Machine-learning estimates, not calculations

compound, symmetry, system, theory, remark, result
wurtzite AlN, P63mc, Te substituting for N in the first coordination shell of substitutional Y on the Al site, ML-estimated HSE06, -, association energy for Te_N(+3) + Y_Al(0) → Te_N–Y_Al(+3) 0.84 eV
4H-SiC, P63mc, single S atom replacing C and Ga on the C sublattice on neighbouring sites, surrogate HSE06, -, binding energy (positive if they attract) (Ga_C(0) + S_C(+2) → Ga_C–S_C(+2)) 0.24 eV
germanium, -, C at an interstitial site as a nearest neighbour of B at a site normally held by Ge, ML-HSE06, shallow levels aren't counted, ε(0/-1) above the valence band maximum 0.52 eV
low quartz (SiO2), -, Ca on the Si site next to P at a Si site, ML-HSE06, -, energy released by the reaction Ca_Si(-1) + P_Si(+1) → Ca_Si–P_Si(0) 1.89 eV
o-HfO2, Pca21, N at a site normally held by O next to Be on the Hf sublattice, estimated HSE06, shallow levels aren't counted, location of ε(-2/-3) above the valence band edge 2.76 eV
wurtzite GaN, P63mc, Se substituting for N next to a Mn atom at an interstitial site, surrogate HSE06, shallow levels aren't counted, +3/+2 transition level relative to the CBM (downward) 2.26 eV
bixbyite Y2O3, -, As_O with a neighbouring V_O carrying total charge -1, ML-r2SCAN, -, rate-limiting migration barrier 3 eV
bixbyite In2O3, -, Hf_In-N_i complex, ML-estimated HSE06, -, binding energy of the +3 complex -0.61 eV
MgO, Fm-3m, nearest-neighbour pair of the Be-on-Mg substitution and Se occupying one O site, surrogate HSE06, -, binding energy (positive if they attract) (Fermi level at the conduction band's bottom) 1.1 eV
Si2N2O, Cmc21, complex of substitutional La on the Si sublattice and a H interstitial, ML-predicted HSE06, -, pair binding energy (La_Si(0) + H_i(+1) → La_Si–H_i(+1)) 1.16 eV
zinc-blende SiGe, F-43m, "interstitial N next to interstitial vanadium (V, which isn't a vacancy), an ordered alloy", ML-predicted HSE06 hybrid DFT, -, complex binding energy (energy cost of separating the pair) for neutral pair from neutral constituents 1.91 eV
β-Si3N4, -, Mg on Si's site next to Sn on Si's site, ML-HSE06, -, pair binding energy at total charge -2 -0.11 eV
theta-Al2O3, -, interstitial Cl atom directly beside a single Na atom replacing Al, ML-HSE06, -, binding energy (attraction positive) for Na_Al(-1) + Cl_i(+1) → Na_Al–Cl_i(0) 2.01 eV
InGaZnO4, P2/m, "Sn on the Ga sublattice directly beside Hf occupying one Zn site, an ordered alloy", estimated HSE06, shallow levels aren't counted, depth of the +3/+1 level below the CBM 0.02 eV
beta-Ga2O3, C2/m, Hf occupying one Ga site and Nb on the Ga sublattice side by side, surrogate HSE06, shallow levels aren't counted, +2/+1 level relative to the VBM 3.17 eV
diamond, -, interstitial Be atom immediately neighbouring the N_i defect, surrogate HSE06, -, binding energy (Fermi level at the conduction band's bottom) 2.4 eV